At the ML-r2SCAN+rVV10 level, C₈H₂₂Br₂Zr₃ in C2/c shows a valence-band hole effective mass of 10 m₀.
At the ML-DFT (r2SCAN) level, RuCuF₆ in P3̄1c shows a valence-band hole effective mass of 8 m₀.
At the ML-r2SCAN+rVV10 level, La9Ag12Bi3Te8S16 in R-3m shows a valence-band hole effective mass of 0.8 m₀.
According to ML-DFT (r2SCAN), Ga₃ScO₆ in P1̄ has a valence-band hole effective mass of 4 m₀.
According to ML-r2SCAN+rVV10, Sn₃GeTe₄ in R3m has a valence-band hole effective mass of 0.12 m₀.
According to ML-r2SCAN+rVV10, FrSbO₃ in R3̄ has a valence-band hole effective mass of 6 m₀.
At the ML-DFT (r2SCAN) level, La3Y5O12 in P1 shows a valence-band hole effective mass of 6 m₀.
At the ML model of a calculation of effective masses (r2SCAN on HSE06's structure, without spin-orbit coupling) level, Hg₅SnCdZnS₉ in P1̄ shows a mean hole effective mass mh* of 1.0 m₀.
At the ML-r2SCAN+U+rVV10 level, MnSrGeO₅ in P4₁2₁2 shows a valence-band hole effective mass of 5 m₀.
At the ML-r2SCAN+rVV10 level, N₂H₈PdBr₆ in P2₁/c shows a valence-band hole effective mass of 1.8 m₀.
At the ML-DFT (r2SCAN) level, CaAg2GeSe2S2 in C2 shows a valence-band hole effective mass of 0.5 m₀.
According to ML-DFT (r2SCAN), CdLaIO₆ in P312 has a valence-band hole effective mass of 5 m₀.
According to ML-r2SCAN+rVV10, NaGeSbBr₆ in P1̄ has a valence-band hole effective mass of 1.5 m₀.
At the ML-r2SCAN+rVV10 level, Cs2TlRuCl6 in P-3m1 shows a valence-band hole effective mass of 9 m₀.
According to ML-DFT (r2SCAN), CdZn₂Be₄O₇ in P2/m has a valence-band hole effective mass of 1.8 m₀.
At the ML-r2SCAN+rVV10 level, Hg3Zn3Se4S2 in I-42d shows a valence-band hole effective mass of 0.7 m₀.
At the ML-DFT (r2SCAN) level, Ti₃Lu₄O₁₂ in P1 shows a valence-band hole effective mass of 7 m₀.
At the ML-r2SCAN+rVV10 level, P₁₆H₂₂N₂ in P1̄ shows a valence-band hole effective mass of 4 m₀.
At the ML-DFT (r2SCAN) level, Cu₂Ca₁₃I₃N₆F₁₄ in P2₁/m shows a valence-band hole effective mass of 5 m₀.
According to ML-DFT (r2SCAN), Zn2CdF6 in I4/mmm has a valence-band hole effective mass of 2.3 m₀.
At the ML-DFT (r2SCAN) level, Be₄LiN₃ in R3̄m shows a valence-band hole effective mass of 1.3 m₀.
At the ML-r2SCAN, averaged at 300 K, over all directions level, In4SnS4 in Pa-3 shows a mean hole effective mass mh* of 1.5 m₀.
At the ML-DFT (r2SCAN) level, HoN in Fm3̄m shows a valence-band hole effective mass of 0.4 m₀.
According to ML-r2SCAN+rVV10, Sn₂Se₃S in C2 has a valence-band hole effective mass of 0.9 m₀.
According to ML-r2SCAN+rVV10, WMoSeS3 in P-6m2 has a valence-band hole effective mass of 0.9 m₀.
According to ML-DFT (r2SCAN), Ga₂ZnDy₆S₁₃ in C2 has a valence-band hole effective mass of 1.5 m₀.
At the ML-r2SCAN+rVV10 level, F₁₆Na₁₄N₂O₄Pb in C2/c shows a valence-band hole effective mass of 32 m₀.
At the ML-r2SCAN+rVV10, without spin-orbit coupling, averaged at 300 K, over all directions level, AgLa₃SiSe₇ in P6₃mc shows a mean hole effective mass mh* of 1.3 m₀.
According to ML-DFT (r2SCAN), Si₂S₃ in Pnma has a valence-band hole effective mass of 0.8 m₀.
According to ML-r2SCAN+rVV10, Cs2LiSnBr5 in Cmc21 has a valence-band hole effective mass of 1.5 m₀.
At the ML model of a calculation of effective masses (r2SCAN on HSE06's structure, without spin-orbit coupling) level, BiLaCa₂O₆ in P2₁/c shows a mean hole effective mass mh* of 4 m₀.
According to ML-r2SCAN+rVV10, SrLi₂O₂ in P3̄m1 has a valence-band hole effective mass of 1.9 m₀.